# Output of a DFT surrogate for possibly hypothetical materials (not first-principles results)

When the (20-1) surface plane of Sn2MnSc2 (#12) is calculated with ML-DFT (r2SCAN), the surface energy σ is 0.83 J m⁻².